Surrogate-model predictions

diamond-cubic carbon (space group Fd-3m, no. 227), Mn interstitial migration, q = +2 / estimated HSE06 hybrid DFT / migration barrier: 1.93 eV
tetragonal strontium titanium oxide (space group I4/mcm, no. 140), Cl interstitial migration, q = +3 / ML-estimated r2SCAN meta-GGA / migration barrier: 1.52 eV
C-type yttrium(III) oxide, Ge_{Y}–B_{Y} pair / ML-estimated HSE06 hybrid DFT (remark: shallow levels aren't counted) / ε(3+/2+) − Ev: 0.53 eV
indium gallium zinc oxide (space group P2/m, no. 10), O_{Zn}–Be_{In} pair, an ordered alloy / surrogate HSE06 hybrid DFT (remark: shallow levels aren't counted) / ε(2+/1+) − Ev: 0.37 eV
diamond-cubic Ge (space group Fd-3m), Si on Ge's site next to interstitial N / surrogate HSE06 hybrid DFT / binding energy Eb ((Si_{Ge}-N_{i})[0] from Si_{Ge}[0] + N_{i}[0], > 0 is attractive): 0.49 eV
wurtzite aluminium nitride (space group P6_3mc, no. 186), Ca_{Al}–As_{N} pair / ML-predicted HSE06 hybrid DFT (remark: shallow levels aren't counted) / ε(1+/0) − Ev: 1.6 eV
monoclinic hafnium dioxide (space group P2_1/c, no. 14), Co_{i}–La_{Hf} pair / ML-HSE06 hybrid DFT (remark: shallow levels aren't counted) / ε(2+/1+) − Ev: 1.6 eV
hafnium zirconate (space group Pc, no. 7), Na_{i}–B_{Zr} pair, an ordered alloy / ML-HSE06 hybrid DFT / binding energy Eb ((B_{Zr}-Na_{i})[1+] from B_{Zr}[0] + Na_{i}[1+], > 0 is attractive): 1.01 eV
zinc blende SiGe, V_{Ge}–Al_{Ge} pair, an ordered alloy / estimated HSE06 hybrid DFT / binding energy Eb (Fermi level at the conduction band minimum, > 0 is attractive): -0.16 eV
α-quartz SiO2 (space group P3221), F on O's site next to Li on Si's site / ML-estimated HSE06 hybrid DFT / binding energy Eb ((F_{O}-Li_{Si})[1+] from F_{O}[1+] + Li_{Si}[0], > 0 is attractive): 2.57 eV
4H-SiC (space group P63mc), B on C's site next to Mg on Si's site / surrogate HSE06 hybrid DFT (remark: shallow levels aren't counted) / donor ionization energy (1+/0): 2.71 eV
zinc blende ZnSe (space group F-43m, no. 216), S interstitial migration, q = -2 / ML-estimated HSE06 hybrid DFT / migration barrier: 1.17 eV